Within ML-r²SCAN, Ba3Nb2Se2(PSe4)4 in P-1 (at 300 K) is found to have a 90% quantile of the κ_L-weighted phonon frequency distribution of 75 cm^-1.

Within ML-r²SCAN, orthorhombic dicalcium germanide (300 K) is found to have a 90% quantile of the κ_L-weighted phonon frequency distribution of 150 cm^-1.